Machine-learning estimates for materials that may not exist

ML-DFT (r2SCAN) run on copper manganese sulfide (Cu2MnS3) (No. 44), neutral manganese monovacancy, Mn-rich finished: energy of formation = 3.84 eV
ML-r2SCAN+rVV10 with HSE06 band edges run on magnesium fluoride (110) [P4_2/mnm] on a ferric oxide (01-12) [R-3c] substrate finished: valence band discontinuity ΔEv (positive if higher in MgF2) = -3.45 eV
ML-r2SCAN+rVV10 with HSE06 band edges run on 1L-BiOBr contacted by niobium nitride (100) (remark: this method failed a lab check) finished: Schottky barrier to the conduction band = -0.77 eV
ML-r2SCAN+rVV10 with HSE06 band edges run on strontium metasilicate (11-1) [C2/c] on a silicon(110) [Fd-3m] substrate finished: valence band discontinuity ΔEv (positive if higher in SrSiO3) = -4.31 eV
ML-DFT (r2SCAN) run on Eu2CO5 (No. 62), at 300 K finished: phonon thermal conductivity of the isotopically pure crystal = 3.21 W/(m K)
ML-r2SCAN with HSE06 band edges run on ordered In0.25Al0.75N (No. 215), nitrogen antisite on the aluminum site (remark: further charges may be stable) finished: (-/0) level relative to the valence band maximum = 2.53 eV
ML-DFT (PBEsol) run on neptunium mercury lithium fluoride (Np9Hg2Li6F4) (No. 162) finished: predicted Eg = 0.00 eV
ML-r2SCAN+rVV10 with HSE06 band edges run on CuPd(110)/tin monoxide (001) stack finished: Schottky barrier to the conduction band = -0.18 eV
ML-r2SCAN+rVV10 with HSE06 band edges run on zinc chloride (010) [Pna2_1] on an indium nitride (11-20) [P6_3mc] substrate, fit 2 finished: valence band discontinuity ΔEv (positive if higher in ZnCl2) = -1.84 eV
ML-DFT (r2SCAN) run on niobium vanadium germanide (NbVGe4) (No. 12) finished: ΔHf = -0.19 eV/atom
ML-DFT (r2SCAN) run on YRhCuSi2 (I-4m2), (101) surface finished: surface energy per unit area = 1.72 J m-2
ML-DFT (r2SCAN) run on barium lanthanum hafnium nitride (BaLaHf2N4) (No. 129), (112) face finished: surface energy per unit area = 1.13 J m-2
ML-r2SCAN with HSE06 band edges run on Ba3GaF9 (Pnma), interstitial Ga (remark: further charges may be stable) finished: (-/0) level relative to the valence band maximum = 6.21 eV
ML-DFT (r2SCAN) run on ordered LaNiSb0.5P0.5 (No. 187), neutral nickel monovacancy, Ni-rich finished: energy of formation = 0.35 eV
an ML model of the study of a defect (r2SCAN, against HSE06's band edges) run on RbDyMgSe3 (Cmcm), As on Se's site (remark: further charges may be stable) finished: energy of formation of the defect with the Fermi energy at the gap centre, in the growth limit that favours it = 0.78 eV
ML-DFT (r2SCAN) run on lithium niobium nitride (LiNb3N4) (No. 164), (01-11) face finished: surface energy per unit area = 1.60 J m-2
ML-r2SCAN+U run on SnFe2(P2O7)F2(100) surface (No. 59), from the bulk band edges finished: valence band maximum below the vacuum level = 5.97 eV
ML-hybrid DFT (HSE06) run on lithium yttrium plutonium sulfide (Li4YPu3S8) (No. 166) finished: predicted Eg = 2.18 eV
ML-DFT (r2SCAN) run on HfTi2Sn (Cmcm) finished: plasma energy ħω_p = 2.42 eV
ML-DFT (r2SCAN) run on GaHf2NbO8 (I-42m) finished: elastic shear modulus = 54 GPa
ML-r2SCAN+rVV10 run on magnesium tantalate (100) [P4_2/mnm] on a barium sulfide (100) [Fm-3m] substrate, fit 2 (remark: this method failed a lab check) finished: work of separation = 0.58 J m-2
ML-r2SCAN+rVV10 run on glassy Si0.45Ti0.34Ge0.21O2 (remark: a learned potential made the glass) finished: ρ = 2.94 g/cm3
an ML model of a learned potential run on glassy Si0.14Te0.62S0.24 finished: ρ = 4.46 g/cm3
ML-hybrid DFT (HSE06) run on Cs3Sc3NpSe8 (R-3m) finished: predicted Eg = 2.20 eV
ML-DFT (r2SCAN) run on V5GaB2 (I4/mcm), (102) surface finished: surface energy per unit area = 3.05 J m-2
ML-DFT (r2SCAN) run on glassy silicon lanthanum scandium oxynitride (La/(Si+La+Sc) = 0.34, Sc/(Si+La+Sc) = 0.1, N/(N+O) = 0.36) (remark: a learned potential made the glass) finished: predicted band gap (tail states included) = 3.19 eV
ML-r2SCAN+rVV10 run on MoNCl3 bilayer (remark: this method failed a lab check) finished: work of separation = 0.161 J m-2
ML-r2SCAN+rVV10 run on neodymium oxychloride (001) [P4/nmm] on a nickel oxide (100) [Fm-3m] substrate (remark: this method failed a lab check) finished: work of separation = 0.53 J m-2
ML-r2SCAN+rVV10 run on glassy Si0.56Ti0.36B0.08O1.96 (remark: a learned potential made the glass) finished: Young's modulus E = 63 GPa
ML-r2SCAN+rVV10 run on sodium(110)/ditantalum silicide (101) stack (remark: this method failed a lab check) finished: work of separation = 1.36 J m-2
ML-DFT (r2SCAN) run on Sr2La2NiMnNb2O12(010) surface (No. 9) finished: surface energy per unit area = 1.18 J m-2
ML-DFT (r2SCAN) run on Ba3Ti6O12N2(11-20) surface (No. 148) finished: valence band maximum below the vacuum level = 4.66 eV